Estimates for ideal, clean interfaces

## P-6m2 LiPd(10-10) on P-3m1 HfTe2(0001)
ML-estimated r2SCAN+rVV10 results
work of separation: 1.37 J/m²

## IrGe4(0001)/barium carbonate (001) stack
ML-estimated r2SCAN+rVV10 results
remark: this method failed a lab check: work of separation
work of separation: 0.42 J/m²

## NbIr(110)/zinc aluminum telluride (100) stack
ML-estimated r2SCAN+rVV10 results
remark: this method failed a lab check: work of separation
work of separation: 1.89 J/m²

## tin monoxide (001)/zinc aluminum selenide (100) stack
ML-estimated r2SCAN+rVV10 results
work of separation: 0.24 J/m²

## Si3Ge(112) [diamond structure (110)]/Cu2SiSe3(010) stack
ML-estimated r2SCAN+rVV10 results
work of separation: 2.03 J/m²

## gallium antimonide (100)/Ba2ZnN2(001) stack
ML-estimated r2SCAN+rVV10 results
work of separation: 1.45 J/m²

## Ta2AlC(0001)/LaCuO3(01-12) stack
ML-estimated r2SCAN+rVV10 results
work of separation: 8.11 J/m²

## molybdenum disilicide (001)/niobium arsenide (001) stack
ML-estimated r2SCAN+rVV10 results
work of separation: 4.34 J/m²

## lanthanum(001) on zirconia(−111) (baddeleyite structure)
ML-estimated r2SCAN+rVV10 results
remark: this method failed a lab check: a work of adhesion's change between two substrates
work of separation: 1.49 J/m²

## scandium monogermanide (001)/molybdenum monocarbide (10-10) stack
ML-estimated r2SCAN+rVV10 results
work of separation: 3.09 J/m²

## HoRh(110)/strontium fluoride (110) stack
ML-estimated r2SCAN+rVV10 results
remark: this method failed a lab check: work of separation
work of separation: 0.84 J/m²

## aluminum(111)/Gd3GaO6(110) stack
ML-estimated r2SCAN+rVV10 results
remark: this method failed a lab check: work of separation
work of separation: 0.95 J/m²

## lanthanum(001) on divanadium carbide (111) (ζ-Fe2N type)
ML-estimated r2SCAN+rVV10 results
remark: this method has passed no lab check, and failed one on pairs that react
work of separation: 2.86 J/m²

## Pnma PtSi(011) on C2 Ni5Ge3(110)
ML-estimated r2SCAN+rVV10 results
work of separation: 3.03 J/m²

## CoPt(001)/YRh2(111) stack
ML-estimated r2SCAN+rVV10 results
work of separation: 3.77 J/m²

## KYS2(0001)/indium nitride (0001)A stack
ML-estimated r2SCAN+rVV10 results
work of separation: 0.36 J/m²